Estimated by a model fitted to DFT

1. cubic Sc2O3 (Ia-3), Ge_Sc-O_i complex: ML-estimated HSE06 (remark: shallow levels aren't counted) +3/+2 thermodynamic level (from VBM) 0.5 eV
2. cubic AlAs, interstitial Cl atom as a nearest neighbour of Sr at a site normally held by Al: ML-predicted HSE06 (remark: shallow levels aren't counted) 0/-2 level relative to the VBM 1.62 eV
3. β-Si3N4, complex of Al substituting for Si and a Sn atom occupying a Si site: surrogate HSE06 (remark: shallow levels aren't counted) 0/-1 charge-state transition energy above the VBM 0.68 eV
4. bixbyite In2O3 (Ia-3), Sr_In-Fe_i pair: ML-predicted HSE06 (remark: shallow levels aren't counted) location of ε(+2/+1) above the valence band edge 1.3 eV
5. monoclinic HfO2, one C atom in an interstitial position directly beside Mn at an interstitial site: ML-estimated HSE06 (remark: shallow levels aren't counted) (+8/+7) level measured from the valence band maximum 0.93 eV
6. α-quartz SiO2, P at a Si site next to Y in place of one Si atom: ML-predicted HSE06 (remark: shallow levels aren't counted) +1/0 ionization level above the VBM 1.15 eV
7. Si-I, single C interstitial and Ag occupying one Si site side by side: ML-HSE06 (remark: shallow levels aren't counted) ε(-1/-2) above the valence band maximum 1.14 eV
8. zinc-blende InP (F-43m), Be-on-In substitution paired with Ga at a site normally held by P at nearest-neighbour distance: ML-HSE06 (remark: shallow levels aren't counted) -1/-2 level relative to the VBM 1.29 eV
9. HfZrO4 (Pc), hydrogen interstitial next to a sodium interstitial, an ordered alloy: surrogate HSE06 (remark: shallow levels aren't counted) transition level above valence band (0/-1) 5.43 eV
10. anatase TiO2, interstitial F beside a B_Ti substitution: estimated HSE06 (remark: shallow levels aren't counted) ε(+1/0) − E_V 0.8 eV
11. germanium, H_i-Mn_i pair: surrogate HSE06 (remark: shallow levels aren't counted) transition level above valence band (+1/0) 0.28 eV
12. zinc-blende BN, Si in place of one B atom beside a F atom occupying a N site: estimated HSE06 (remark: shallow levels aren't counted) transition level above valence band (+2/+1) 2.15 eV
13. α-Al2O3, Li on the Al sublattice in the first coordination shell of the Li_Al substitutional defect: estimated HSE06 (remark: shallow levels aren't counted) 0/-1 level relative to the VBM 1.51 eV
14. InGaZnO4 (P2/m), N_O substitution paired with scandium in place of one indium atom, an ordered alloy: surrogate HSE06 (remark: shallow levels aren't counted) transition level above valence band (+4/0) 1.07 eV
15. HfSiO4 (I41/amd), nearest-neighbor pair of Zn substituting for Si and Ti replacing a Si atom: ML-predicted HSE06 (remark: shallow levels aren't counted) ε(0/-1) referenced to the valence band edge 1.39 eV
16. β-Ga2O3, Mo on the Ga site next to Mo on the Ga site: surrogate HSE06 (remark: shallow levels aren't counted) +1/0 level relative to the VBM 3.07 eV